Neural-network predictions for materials that may not exist (not calculations).

Formula & Space group & Functional & Result \\
\hline
InGaAsP & R3m & ML-r²SCAN & r2SCAN electronic dielectric constant 11.6 \\
ScAsO4 & Pmn2_1 & ML-HSE & optical dielectric constant 3.38 \\
NaMo2(NO4)3 & C2 & ML-r2SCAN+U and HSE06 & optical dielectric constant 2.91 \\
La2S3 & Cmc21 & ML-HSEsol & optical dielectric constant 6.18 \\
Sc2VTe4 & Cm & ML-HSE & optical dielectric constant 10.7 \\
Cs3TaSe4 & P-43m & ML-r²SCAN & optical dielectric constant 3.39 \\
Ba2SrCl6 & Fmm2 & ML-PBE0 & optical dielectric constant 2.79 \\
LiMo2O5(AsO4) & Pmmn & ML-r2SCAN and HSE06 & optical dielectric constant 3.63 \\
YPaS4 & R-3m & ML-r2SCANh & optical dielectric constant 7.66 \\
MnGa2S4 & I-4 & ML-r²SCAN & optical dielectric constant 5.35 \\
La2Sn2O7 pyrochlore & - & ML-HSE06, on the structure from r2SCAN & ion-clamped dielectric constant from the HSE06 hybrid functional 4.00 \\
Mg3Cr2Te3Se3 & R-3c & ML-r2SCAN and PBEsol+U & optical dielectric constant 12.7 \\
RaSrO2 & R-3m & ML-HSEsol & optical dielectric constant 3.63 \\
Ti3O5 & Cc & ML-r2SCAN+U and HSE06 & optical dielectric constant 6.19 \\
SrCa8Sb6 & R-3 & ML-r2SCAN and r2SCAN+rVV10 & optical dielectric constant 7.44 \\
Sr9P4S15 & R3m & ML-r2SCAN and r2SCAN+rVV10 & optical dielectric constant 4.65 \\
CaY4Mg4C2O15 & P-1 & ML-r²SCAN & optical dielectric constant 3.42 \\
BaGa2O4 & P2_1 & ML-r2SCAN and r2SCAN+rVV10 & optical dielectric constant 3.21 \\
Li4Zn2SeS3 & P2 & ML-r²SCAN & optical dielectric constant 4.47 \\
In2VO4(PO4) & P-4m2 & ML-HSE & optical dielectric constant 3.48 \\
BaAl5HSe8 & C2/c & ML-r2SCAN and HSE06 & optical dielectric constant 5.02 \\
BaSn2S5 & Pbam & ML-r²SCAN & r2SCAN electronic dielectric constant 6.68 \\
TaCl4 & C2/m & ML-HSE & optical dielectric constant 3.95 \\
KNaGdTaSe5 & C2 & ML-HSE & optical dielectric constant 5.82 \\